Rough figures, taken from calculations and perturbed at random

According to approximate HSE06, As on Si's site next to Te on Si's site in silicon has a binding energy (positive if they attract) (Fermi level at the conduction band's bottom) of 0.86 eV. According to approximate HSE06, Sc on Ga's site next to interstitial F in wurtzite GaN (remark: Sc_Ga–F_i can rearrange into a lower defect; F_i can rearrange into a lower defect) has a binding energy (positive if they attract) (between neutral defects) of 0.38 eV. According to approximate HSE06, Sn on Ga's site next to interstitial H in monoclinic Ga2O3 has a binding energy of the neutral pair of 0.29 eV. At the approximate HSE06 level, the nearest-neighbour pair of substitutional N on the O site and the Si-on-Al substitution in α-Al2O3 shows a binding energy of the neutral pair of 5.77 eV. At the approximate HSE06 level, a complex of substitutional C on the O sublattice and substitutional Sn on the Hf sublattice in monoclinic HfO2 (remark: the host may rearrange around C_O–Sn_Hf(+6); C_O–Sn_Hf(+6) may not be converged; the host may rearrange around C_O(+6); C_O(+6) may not be converged) shows a Fermi-level-dependent binding energy at the host's own trapped hole's level of -0.25 eV. At the approximate HSE06 level, Sc on Hf's site next to Si on Hf's site in Hf0.5Zr0.5O2 in hafnia's polar orthorhombic form, with Hf and Zr in alternate (001) planes shows a binding energy (positive if they attract) (between neutral defects) of 0.33 eV. At the approximate HSE06 level, the nearest-neighbour configuration of one F atom in an interstitial position and F at a site normally held by C in 4H-SiC shows a binding energy (attraction positive) for F_C(+3) + F_i(-1) → F_C–F_i(+2) of 4.86 eV. At the approximate HSE06 level, P on Si's site next to interstitial H in zircon, ZrSiO4 shows an energy gain upon P_Si(+1) + H_i(+1) → P_Si–H_i(+2) of -0.21 eV. According to approximate HSE06, the first-neighbour pair formed by the F_i defect and the Sn_Ga substitutional defect in InGaZnO4 [P2/m] (an ordered alloy) (remark: F_i can rearrange into a lower defect) has a binding energy of the pair in charge state 0 of 0.63 eV. According to approximate HSE06, a single Ta atom replacing Zr immediately neighbouring C occupying one O site in m-ZrO2 has a pair binding energy for a Fermi level at mid-gap of 0.12 eV.